Estimates for ideal, clean interfaces

We ran estimated r2SCAN+rVV10 on P63/mmc Ti3AlC2(0001) on Fm-3m AgBr(110) (remark: this method failed a lab check: work of separation) and found that its work per unit area to separate the interface into two free surfaces is 2.5 J m⁻².

We ran estimated r2SCAN+rVV10 on P6/mmm MgB2(0001) on P4/mbm Mo3B2(100) and found that its work per unit area to separate the interface into two free surfaces is 5.1 J m⁻².

When Ti3AlC2(0001) grown on Cu3Au(111) is calculated with estimated r2SCAN+rVV10, the work per unit area to separate the interface into two free surfaces is 4.1 J m⁻².

When Pnma Co2Si(001) on P-3m1 HfSe2(0001) is calculated with estimated r2SCAN+rVV10 (remark: this method failed a lab check: work of separation), the work per unit area to separate the interface into two free surfaces is 0.8 J m⁻².